Estimates, from a fitted model

Columns: ML-estimated elastic constant C13 [GPa]; ML-estimated melting point [K]; ML-estimated bulk modulus K [GPa]; ML-estimated formation enthalpy [eV/at.]
MgMo2Cu3O10: 73 1375 73 -1.70
Ge₀.₅Sb₀.₅: 23.6 716 40.8 -0.02
AlK₆P₇S₂₂: 10.3 746 15.3 -0.82